Approximate values from a learned model for possibly hypothetical materials

compound	space group	functional	remark	result
amorphous Mo50Al50 oxynitride with 24% N	-	ML-r2SCAN	a learned potential made the glass	low-frequency dielectric constant 14.2
cubic KVSe6	Fd-3	ML-r2SCAN	-	estimated band gap 0.97 eV